Estimated by a model fitted to DFT

cubic Nb3Te(110)/orthorhombic CaAg(010) stack / surrogate r²SCAN+rVV10 / interfacial work of separation 1.96 J/m2
hexagonal PdTe(0001)/trigonal SrZn2P2(0001) stack / surrogate r²SCAN+rVV10 (remark: this method failed a lab check: work of separation) / interfacial work of separation 1.83 J/m2
hexagonal HfB2(10-11)/cubic ZnRh2O4(110) stack / surrogate r²SCAN+rVV10 (remark: this method failed a lab check: work of separation) / interfacial work of separation 4.15 J/m2
cubic VIr3(100)/orthorhombic CdP2(100) stack / surrogate r²SCAN+rVV10 (remark: this method failed a lab check: work of separation) / interfacial work of separation 2.99 J/m2
cubic CoGa(110)/tetragonal GeO2(110) stack / surrogate r²SCAN+rVV10 (remark: this method failed a lab check: work of separation) / interfacial work of separation 1.13 J/m2
P4/mmm TaRu(110) on Pmmn CuTe(001) / surrogate r²SCAN+rVV10 / interfacial work of separation 2.01 J/m2
tetragonal Cu2S(101)/cubic LiBr(100) stack / surrogate r²SCAN+rVV10 / interfacial work of separation 0.34 J/m2
orthorhombic CuSe2(010)/rhombohedral InF3(10-14) stack / surrogate r²SCAN+rVV10 (remark: this method failed a lab check: work of separation) / interfacial work of separation 0.63 J/m2
hexagonal Tb(10-10)/rhombohedral MoB2(10-14) stack / surrogate r²SCAN+rVV10 / interfacial work of separation 3.7 J/m2
rock salt-type BaO(001) covered by RuAl(110) / surrogate r²SCAN+rVV10 (remark: this method failed a lab check: a work of adhesion's change between two substrates) / interfacial work of separation 0.92 J/m2
orthorhombic ScGe2(021)/tetragonal BaO2(001) stack / surrogate r²SCAN+rVV10 (remark: this method failed a lab check: work of separation) / interfacial work of separation 1.03 J/m2
P63/mmc Ti(0001) on Fm-3m PaAs(100) / surrogate r²SCAN+rVV10 / interfacial work of separation 3.1 J/m2
monoclinic TaSe3(10-1)/tetragonal ZnCN2(110) stack / surrogate r²SCAN+rVV10 (remark: this method failed a lab check: work of separation) / interfacial work of separation 0.27 J/m2
orthorhombic Cu2SnTe3(010)/cubic V3Sb(110) stack / surrogate r²SCAN+rVV10 / interfacial work of separation 3.5 J/m2
hexagonal Tc(10-10)/tetragonal Nd2O2Te(103) stack / surrogate r²SCAN+rVV10 (remark: this method failed a lab check: work of separation) / interfacial work of separation 1.81 J/m2
cubic Ca(100)/trigonal HfTe2(0001) stack / surrogate r²SCAN+rVV10 / interfacial work of separation 1.32 J/m2
cubic TmTl(100)/tetragonal In(101) stack / surrogate r²SCAN+rVV10 / interfacial work of separation 2.09 J/m2
Fm-3m PbS(111) on R-3m RbSmS2(0001) / surrogate r²SCAN+rVV10 / interfacial work of separation 0.82 J/m2
cubic Nb3Ge(100)/cubic Ni(111) stack / surrogate r²SCAN+rVV10 / interfacial work of separation 3.93 J/m2
orthorhombic MoGe2(101)/cubic V3Sn(100) stack / surrogate r²SCAN+rVV10 / interfacial work of separation 3.61 J/m2
cubic C(110)/orthorhombic Si2CN4(100) stack / surrogate r²SCAN+rVV10 / interfacial work of separation 2.38 J/m2
C2/m CuAl(10-1) on Pm-3m ScPt3(111) / surrogate r²SCAN+rVV10 / interfacial work of separation 3.61 J/m2
cubic Fe3Al(110)/cubic PrPt2(110) stack / surrogate r²SCAN+rVV10 / interfacial work of separation 3.46 J/m2
hexagonal Ti2GaC(0001)/hexagonal BN(0001) stack / surrogate r²SCAN+rVV10 (remark: this method failed a lab check: work of separation) / interfacial work of separation 1.15 J/m2